Estimated by a model fitted to DFT

Calculations on cubic SrHg(100) grown on α-B6O(0001) with surrogate r2SCAN+rVV10 (remark: this method failed a lab check: work of separation) yield a work of separation (WoS) of 2.17 J m-2. Calculations on cubic Cu3Au(111) grown on cubic YB12(111) with surrogate r2SCAN+rVV10 yield a work of separation (WoS) of 3.82 J m-2. Calculations on cubic RuAl(100) grown on trigonal SrZn2P2(0001) with surrogate r2SCAN+rVV10 (remark: this method failed a lab check: work of separation) yield a work of separation (WoS) of 3.34 J m-2. Calculations on cubic Ti2C(110) grown on α-Tl(10-11) with surrogate r2SCAN+rVV10 yield a work of separation (WoS) of 2.59 J m-2. With surrogate r2SCAN+rVV10, we obtain for tetragonal BaTe3(101) grown on trigonal AgScSe2(10-12) a work of separation (WoS) of 0.54 J m-2. With surrogate r2SCAN+rVV10, we obtain for orthorhombic Hf3AlN(010) grown on monoclinic SrGa4O7(100) (remark: this method failed a lab check: work of separation) a work of separation (WoS) of 3.78 J m-2. Calculations on P63/mmc YSF(10-10) on P4/nmm LaOBr(001) with surrogate r2SCAN+rVV10 yield a work of separation (WoS) of 0.27 J m-2. With surrogate r2SCAN+rVV10, we obtain for tetragonal Ca4As2O(101) grown on orthorhombic GeS(100) a work of separation (WoS) of 0.86 J m-2.